1. GaAl2Sb3 (space group P3m1): ML-r2SCANh, of the electrons alone, at long wavelengths refractive index 3.33
2. SrY2O4 (space group Pnma): ML-r2SCAN, of the electrons alone, at long wavelengths refractive index 1.96
3. GaAl₂As₃ (space group P3m1): ML-r2SCANh, of the electrons alone, at long wavelengths refractive index 2.98
4. ordered Ba₀.₅Ca₀.₅AuO₂ (space group I222): ML-HSE refractive index 2.33
5. MgCr2SiO6 (space group R3): ML-r2SCAN+U and HSE06 refractive index 2.03
6. TiPdO₄ (space group P2₁/c): ML-r2SCAN, of the electrons alone, at long wavelengths refractive index 3.30
7. MnInScS₄ (space group Imma): ML-HSE refractive index 2.50
8. ScB5O8(OH)2 (space group C2): ML-HSE refractive index 1.70